Estimated by a model fitted to DFT

Formula & Case & Functional & Remark & Result \\
\hline
monoclinic ZrO2 & complex of nitrogen on the oxygen site and a W_Zr substitution & estimated HSE06 & shallow levels aren't counted & E(+7/+6) − E_VBM 0.54 eV \\
zircon-type hafnium silicate & complex of a Si-on-Hf antisite and vanadium at an interstitial site & ML-HSE06 & shallow levels aren't counted & E_c − ε(−/2−) 1.26 eV \\
GaN & diffusing Cl interstitials in the +3 charge state, wurtzite & estimated r2SCAN & - & migration barrier 1.45 eV \\
HfO2 & interstitial Fe with charge 0, monoclinic & ML-r2SCAN & - & migration enthalpy 2.33 eV \\
rutile GeO2 & complex of the Na_Ge substitutional defect and Mo on the Ge sublattice at nearest-neighbour separation & surrogate HSE06 & shallow levels aren't counted & +1/0 level, VBM-referenced 0.69 eV \\
sphalerite ZnSe & nearest-neighbor pair of Re at a Zn site and a Ge_Zn substitution & ML-predicted HSE06 & - & neutral complex dissociation energy 0.33 eV \\
α-Al2O3 & complex of Si at an Al site and interstitial Cu & ML-estimated HSE06 & - & complex binding energy, Si_Al(+1) + Cu_i(+2) → Si_Al–Cu_i(+3) -0.68 eV \\
rutile SnO2 & Sc at a site normally held by Sn next to a single Lu atom replacing Sn & ML-predicted HSE06 & shallow levels aren't counted & transition level above valence band (0/-1) 1.06 eV \\